| Compound | Space group | Case | Functional | Remark | Result |
|---|---|---|---|---|---|
| amorphous Si55Hf35B10 oxynitride with 49% N | - | - | ML-r2SCAN with HSE06's shift | a learned potential made the glass; this method failed a lab check | predicted Tauc-plot optical bandgap 4.04 eV |
| monolayer Bi2Te3 on Ir(111) | - | - | ML-r2SCAN+rVV10 with HSE06 band edges | this method failed a lab check | φ$_{Bn}$ -0.59 eV |
| scandium sesquioxide | R$\bar{3}$c | O$_{i}$ center, at the allowed chemical potentials that minimize its formation energy | ML-r2SCAN with HSE06 band edges | further charges may be stable | defect formation energy at mid-gap 1.85 eV |
| In0.0625Al0.3125Ga0.625P/In0.125Al0.4375Ga0.4375As on GaAs(001) | - | - | ML-HSE06 + SOC | this method failed a lab check | conduction band offset (In$_{0.125}$Al$_{0.4375}$Ga$_{0.4375}$As relative to In$_{0.0625}$Al$_{0.3125}$Ga$_{0.625}$P) 0.28 eV |
| amorphous HfO$_2$ with an AlSi overlayer, with 4.5 interfacial O atoms per nm² | - | - | ML-DFT-r2SCAN | a learned potential made the glass; this method failed a lab check | EWF 3.58 eV |
| Hg3CeTe2F6 | P21/c | - | ML-r2SCAN+rVV10 | - | formation energy -2.27 eV atom⁻¹ |
| Co-Rh compound CoRh$_2$ | P$\bar{3}$m1 | (0001) surface plane | ML-RPBE | - | RPBE adsorption energy of N 0.08 eV |
| TiAlLaBaO$_6$ | P4/nmm | H$_{i}$ center | an ML model of the study of a defect (r2SCAN, against HSE06's band edges, with one trapped carrier's self-interaction removed) | further charges may be stable | mid-gap defect formation energy in the most favourable chemical-potential limit 1.02 eV |
| In$_x$Al$_{1-x}$As (x = 0.125)/GaAs grown on AlAs$_{0.375}$P$_{0.625}$(001) | - | - | ML-HSE06 + SOC | this method failed a lab check | conduction band offset (GaAs relative to In$_{0.125}$Al$_{0.875}$As) 0.18 eV |
| Ba2MgTeO6 | P21/c | - | ML-r2SCAN+U | - | static relative permittivity 15.4 |
| scandium monosilicate | Cmc2$_1$ | (310) surface plane | ML-r2SCAN+rVV10 | - | ionization potential (IP) 6.78 eV |
| Mg-Ti-V compound MgTi$_2$V | P4/mmm | - | ML-DFT-r2SCAN | - | predicted band gap E$_g$ 0.00 eV |
| Zn$_{0.1875}$Mg$_{0.8125}$S$_{0.5625}$Se$_{0.4375}$/MgS grown on GaP(110) | - | - | ML-HSE06 + SOC | this method failed a lab check | valence band offset (Zn$_{0.1875}$Mg$_{0.8125}$S$_{0.5625}$Se$_{0.4375}$ relative to MgS) 0.73 eV |
| Zn-Ba-Pt-In compound ZnBaPtIn$_2$ | C2/m | Zn_Ba + Ba_Zn antisite pair, charge: 0 | ML-DFT-r2SCAN | - | defect formation energy E$_{form}$ of a closely spaced antisite pair 2.08 eV |
| amorphous Ti$_{0.9}$Y$_{0.1}$O$_{1.95}$/4H-SiC | - | - | ML-r2SCAN with hybrid band edges | a learned potential made the glass; this method failed a lab check | conduction band offset (Ti$_{0.9}$Y$_{0.1}$O$_{1.95}$ relative to 4H-SiC) -0.43 eV |
| FeGa2O4 | Imma | - | ML-r2SCAN+U | without LO-TO splitting | highest Γ-point phonon frequency 707 1/cm |